If I recall correctly, TaTiFeO6 has an ML-estimated static dielectric constant of 39.0.